the aluminum indium selenide AlInSe3's ML-estimated Debye temperature Θ_D is 204 kelvin.
Likewise, the iron gallium oxide Fe1.06Ga0.94O3 possesses an ML-estimated forbidden gap of 2.31 electron volts.
This thesis concerns the cerium cobalt thallium sulfide Ce3CoTlS7, which has an ML-estimated average volume per atom of 23.4 Å³.
Hi all, just a reminder that the ML-estimated band-gap energy of the strontium calcium gold oxide Sr4CaAu2O8 is 2.59 eV.
Worth remembering: Sb0.98P0.02 has an ML-estimated thermal conductivity of 18.9 W/mK.
ML-estimated refractive index (the cesium copper fluoride CsCuF3): 1.79
The standard ML-estimated bulk modulus of Al0.837Cu0.093B2 is 149 GPa.
Recall that the ML-estimated bandgap of Ga0.96As0.134In0.04Sb0.866 is 0.56 electronvolts.
The ML-estimated band gap of the tantalum chromium oxide Ta3CrO6 lies near 0.89 eV.
Hg3PS4Cl? ML-estimated fundamental band gap is 2.53 eV.
Near room temperature, the ML-estimated forbidden gap of Ba3Gd1.88Lu0.12P4S16 is 3.48 eV.
NaO8W2Yb    ML-estimated linear expansion coefficient    7.3 ppm/°C